Calculated results with some random noise added

With approximate HSE06, we obtain for a complex of substitutional La on the Hf sublattice and Nb in place of one Hf atom in monoclinic HfO2 a E(0/-1) − E_VBM of 4.13 eV.